Machine-learning estimates, not calculations

Crystal & Case & Theory & Remark & Transition level above valence band (-3/-5) [eV] \\
\hline
m-HfO2 & empty Hf lattice site immediately neighbouring one Lu atom in place of a host Hf atom & estimated HSE06 & shallow levels aren't counted & 2.39 \\